Estimates for ideal, clean interfaces

## Ta(100) (Im-3m) grown on BiF3(010) (Pnma)
estimated r2SCAN+rVV10 results
remark: this method failed a lab check: work of separation
ideal work of separation: 2.33 J m⁻²

## TaB(010) (Cmcm) grown on LaS(100) (Fm-3m)
estimated r2SCAN+rVV10 results
ideal work of separation: 2.24 J m⁻²

## TiSi2(010) (Cmcm) grown on Ca3VN3(100) (Cmcm)
estimated r2SCAN+rVV10 results
remark: this method failed a lab check: work of separation
ideal work of separation: 1.7 J m⁻²

## ZnAs2(100) (P2_1/c) grown on SrH2(100) (Pnma)
estimated r2SCAN+rVV10 results
ideal work of separation: 0.88 J m⁻²

## Y2C(10-14) (R-3m) grown on CuAu(101) (P4/mmm)
estimated r2SCAN+rVV10 results
ideal work of separation: 2.46 J m⁻²

## GaP(100) (F-43m) grown on CdSe(100) (F-43m)
estimated r2SCAN+rVV10 results
ideal work of separation: 0.93 J m⁻²

## V6C5(0001) (P3_112) grown on PtIn2(110) (Fm-3m)
estimated r2SCAN+rVV10 results
ideal work of separation: 2.72 J m⁻²

## NaF(100) (Fm-3m) grown on RaF2(111) (Fm-3m)
estimated r2SCAN+rVV10 results
ideal work of separation: 0.69 J m⁻²